CoFe$_{2}$Hf$_{3}$ (P4/mmm) by ML-r²SCAN → highest plasma frequency 4.36 eV
Ba$_{6}$N$_{5}$S (C2/m) by ML-r²SCAN (remark: probably metallic, and in good metals electrons carry most of the heat) → minimum lattice thermal conductivity 0.538 W/(m K)
zircon-type HfSiO$_{4}$ (110)/monoclinic BiVO$_{4}$ (010) stack by ML-r2SCAN+rVV10 → interface dipole 0.63 eV
Co(PF6)2 (P-1), at 300 K by ML-r2SCAN+rVV10 → lattice thermal diffusivity 0.63 mm²/s
Sc2Ga2Zn (P4/mbm) by ML-r²SCAN → Young's modulus 144 GPa
FeSi$_{4}$ (I4/mmm) by ML-r²SCAN → elastic constant (C13) 72 GPa
Hf3Co4B4Ru9 (Pmmm) by ML-r²SCAN → absorption of a small sphere in water (400 to 700 nm) 9.7 μm²/μm³
Al$_{5}$SrKO$_{9}$ (P2$_{1}$/c) by ML-r²SCAN → estimated gap slope with log volume -5.50 eV
AlZn$_{3}$Ca$_{3}$ (C2/m) by ML-r²SCAN → resistivity times mean free path along worst axis 35.8 ×10⁻¹⁶ Ω m²
melt-quenched amorphous Si-B-K-O (cation ratio Si:B:K = 58:37:5) by ML-r2SCAN+rVV10 (remark: a learned potential made the glass) → mean coordination of the cations 3.81
MoCo$_{2}$SiO$_{6}$ (P1) by ML-r2SCAN+U → vibrational free energy (50 K) 75.3 meV/atom
Ge$_{8}$H$_{2}$Cu$_{2}$N$_{12}$O (C2/c) by ML-r2SCAN+rVV10 → hole density of states mass 6.7 m_e